Rough figures, taken from calculations and perturbed at random

approximate r2SCAN run on InP (F-43m), +1 state of interstitial W, zinc-blende, unpaired electrons: 1 (remark: The search reached its limit of time before it had tried every likely hop, so a lower path is likelier than usual; If the spin changes on the way, to 3 unpaired electrons, the barrier in r2SCAN could be as low as 0.95 eV; If the spin changes on the way, to 3 unpaired electrons, the barrier in HSE06 could be as low as 0.78 eV) finished: kinetic barrier to long-range diffusion (in all three dimensions) = 1.2 eV